Learned estimates of DFT results.

When C13H14OS (space group P21/m) is calculated with ML-r2SCAN+rVV10, the electron band mass is 4 m0. When PdGa (100) on top of GaP (100) is calculated with ML-r2SCAN+rVV10 with HSE06 band edges (remark: this method failed a lab check), the ΦBn is 1.5 eV. When K2InGaSe4 (space group #9) is calculated with ML-HSE06+D3, the estimated energy band gap is 2.8 eV. When NaC6F5 (space group Cmcm) is calculated with ML-r2SCAN and r2SCAN+rVV10, the static εr is 3.6. We ran ML-DD-RSH-CAM on v_Br in HgIBr (space group #36) (remark: further charges may be stable) and found that its acceptor level (−/0) above Ev is 2.4 eV. When a (10-12)-oriented surface of Na2Hf4O9 (space group #165) is calculated with ML-r²SCAN, the ionization energy is 6.0 eV. We ran ML-r²SCAN on K2RbGaO3 (space group #67) and found that its electron band mass is 0.4 m0. When Ti6Sb3As12Pd5 (space group Fmm2) is calculated with ML-r2SCAN+rVV10, the estimated energy band gap is 0.0 eV.